Estimates, from a fitted model

# ML-estimated band gap [eV]; ML-estimated Debye characteristic temperature [K]
Ag₄Y₂S₅ is 2.14 228
TlEr₅S₈ is 2.20 249
Ba2AlSbSe5 (space group Cmc21) is 2.08 199
MgCd12In2Se13Te3 is 1.61 177
Zr₂HN₃ is 2.49 517
Mo0.29W0.71S2 is 2.05 274
MgLi₂Ge (space group F4̄3m, #216) is 0.89 474
AgEu₀.₀₈Cd₀.₉₂AsS₃ is 2.11 201
O₃Sn is 3.32 402
Ga₃Ca₄GdO₁₀ is 5.00 444
Ba₅.₅₂Mg₀.₄₈Ga₂SnSe₁₁ is 2.05 197
K₂TeSe₃ is 1.79 147
Fe₀.₈₉₂₄Co₀.₀₂₇₆O is 1.19 462
Cs₃Bi₁.₁₁Sb₀.₈₉Br₉ is 2.39 126
CaIF is 6.21 207
Li₁₃P₁.₂As₂.₈N₁₀Cl₃ is 4.19 517